Surrogate-model predictions

Q: What does ML-estimated r²SCAN+rVV10 give for P63/mmc Tc(10-10) on Fm-3m Cu(100)?
A: The work of separation W_sep is 3.83 J/m².

Q: What does ML-estimated r²SCAN+rVV10 give for the silver(111)/calcium orthostannate (010) interface (remark: this method failed a lab check: work of separation)?
A: The work of separation W_sep is 1 J/m².

Task: estimate the ML-estimated r²SCAN+rVV10 result for I4/mcm CsN3(100) on C2/c YNbO4(22-1).
Answer: work of separation W_sep 0.85 J/m²

Task: estimate the ML-estimated r²SCAN+rVV10 result for the bismuth tantalate (110)/magnesium silicon nitride (100) interface.
Answer: work of separation W_sep 1.6 J/m²

Task: estimate the ML-estimated r²SCAN+rVV10 result for the copper gallium sulfide (110)/PbTi3O7(100) interface.
Answer: work of separation W_sep 0.8 J/m²

Task: estimate the ML-estimated r²SCAN+rVV10 result for P6222 NbSi2(0001) on Fd-3m YNi2(111).
Answer: work of separation W_sep 3.63 J/m²

Task: estimate the ML-estimated r²SCAN+rVV10 result for Co(0001) on ZrSi(210) (FeB structure) (remark: this method has passed no lab check, and failed one on pairs that react).
Answer: work of separation W_sep 3.61 J/m²

Q: What does ML-estimated r²SCAN+rVV10 give for the indium(001)/LiZn(110) interface?
A: The work of separation W_sep is 1.52 J/m².

Task: estimate the ML-estimated r²SCAN+rVV10 result for the TaNi3(001)/zinc silicon nitride (100) interface (remark: this method failed a lab check: work of separation).
Answer: work of separation W_sep 2.81 J/m²

Q: What does ML-estimated r²SCAN+rVV10 give for the palladium(111)/β-W(111) interface?
A: The work of separation W_sep is 5.57 J/m².

Task: estimate the ML-estimated r²SCAN+rVV10 result for the cubic zinc sulfide (110)/strontium pyroborate (101) interface.
Answer: work of separation W_sep 0.68 J/m²

Q: What does ML-estimated r²SCAN+rVV10 give for the YPt3(110)/perovskite calcium stannate (010) interface (remark: this method failed a lab check: work of separation)?
A: The work of separation W_sep is 2.08 J/m².

Q: What does ML-estimated r²SCAN+rVV10 give for the CuAl(10-1)/tetragonal molybdenum dioxide (100) interface?
A: The work of separation W_sep is 1.78 J/m².

Task: estimate the ML-estimated r²SCAN+rVV10 result for the Hf3Ge(110)/silicon(110) interface (remark: this method failed a lab check: work of separation).
Answer: work of separation W_sep 3.93 J/m²

Q: What does ML-estimated r²SCAN+rVV10 give for an Al3Sc(111) coating on rutile-structured germanium dioxide (110) (remark: this method failed a lab check: a work of adhesion's change between two substrates)?
A: The work of separation W_sep is 1.8 J/m².

Task: estimate the ML-estimated r²SCAN+rVV10 result for the Cr5B3(112)/titanium digermanide (111) interface.
Answer: work of separation W_sep 3.88 J/m²

Q: What does ML-estimated r²SCAN+rVV10 give for the nickel monosilicide (001)/molybdenum diphosphide (111) interface?
A: The work of separation W_sep is 2.7 J/m².

Q: What does ML-estimated r²SCAN+rVV10 give for the zirconium diboride (11-20)/calcium sulfide (100) interface (remark: this method failed a lab check: work of separation)?
A: The work of separation W_sep is 1.05 J/m².

Q: What does ML-estimated r²SCAN+rVV10 give for the zirconium trialuminide (001)/LaCuO3(01-12) interface?
A: The work of separation W_sep is 6.58 J/m².

Q: What does ML-estimated r²SCAN+rVV10 give for an antimony(0001) coating on Si-terminated trivanadium silicide (111) (remark: this method has passed no lab check, and failed one on pairs that react)?
A: The work of separation W_sep is 1.52 J/m².

Task: estimate the ML-estimated r²SCAN+rVV10 result for the hafnium nitride (100)/aluminum(100) interface.
Answer: work of separation W_sep 1.95 J/m²

Task: estimate the ML-estimated r²SCAN+rVV10 result for the Nb6C5(11-1)/Ti6Ge5(110) interface.
Answer: work of separation W_sep 3.82 J/m²

Task: estimate the ML-estimated r²SCAN+rVV10 result for the Ir2Si(010)/thorium monotelluride (110) interface.
Answer: work of separation W_sep 3.19 J/m²

Q: What does ML-estimated r²SCAN+rVV10 give for the silicon(110)/potassium niobate (010) interface?
A: The work of separation W_sep is 1.43 J/m².